amorphous Ta₀.₇₁W₀.₂₁Bi₀.₀₈Ox by ML-r²SCAN+rVV10 (remark: a learned potential made the glass) => volumetric mass density 7.05 g/cm3
amorphous Nb₀.₅₅Si₀.₃₂Se₀.₀₉Ge₀.₀₄ by ML-r²SCAN+rVV10 (remark: a learned potential made the glass) => volumetric mass density 6.76 g/cm3
amorphous Zr₀.₆₄Si₀.₂B₀.₀₉Mg₀.₀₇ by ML-r2SCAN (remark: a learned potential made the glass) => volumetric mass density 5.61 g/cm3
amorphous ZrSiHfOx (Zr:Si:Hf = 75:20:5) by ML-r²SCAN+rVV10 (remark: a learned potential made the glass) => volumetric mass density 5.08 g/cm3
amorphous Al42Ca23B21Si14 oxide by ML-r²SCAN+rVV10 (remark: a learned potential made the glass) => volumetric mass density 2.70 g/cm3
amorphous Sb₀.₄₅Te₀.₄₅As₀.₁ by ML-r²SCAN+rVV10 (remark: a learned potential made the glass) => volumetric mass density 5.88 g/cm3
amorphous Ni₀.₇₆Nb₀.₁₃La₀.₁₁ by ML-r2SCAN (remark: a learned potential made the glass) => volumetric mass density 8.52 g/cm3
amorphous Si₀.₄₉Sn₀.₂₁Se₀.₂As₀.₁ by ML-r²SCAN+rVV10 (remark: a learned potential made the glass) => volumetric mass density 4.22 g/cm3
amorphous Ba63Ga23Si14 oxide by ML-r²SCAN+rVV10 (remark: a learned potential made the glass) => volumetric mass density 5.18 g/cm3
amorphous Sb43Ni9Te48 by ML-r²SCAN+rVV10 (remark: a learned potential made the glass) => volumetric mass density 5.93 g/cm3
amorphous Zr42P36La22 oxynitride with 8% N by ML-r²SCAN+rVV10 (remark: a learned potential made the glass) => volumetric mass density 4.70 g/cm3
amorphous Fe₀.₆₄Ni₀.₁₇Ta₀.₁₃B₀.₀₆ by ML-r2SCAN (remark: a learned potential made the glass) => volumetric mass density 9.60 g/cm3
amorphous Zn₀.₄₉In₀.₂₄Ga₀.₁₇Sn₀.₁Ox by ML-r²SCAN+rVV10 (remark: a learned potential made the glass) => volumetric mass density 6.03 g/cm3
amorphous lanthanum gallium oxide (Ga/(La+Ga) = 0.15) by ML-r²SCAN+rVV10 (remark: a learned potential made the glass) => volumetric mass density 6.09 g/cm3
amorphous Ga29Te24S29Se18 by ML-r²SCAN+rVV10 (remark: a learned potential made the glass) => volumetric mass density 4.43 g/cm3
amorphous Fe73Ba15Al12 oxynitride with 25% N by ML-r²SCAN+rVV10 (remark: a learned potential made the glass) => volumetric mass density 4.97 g/cm3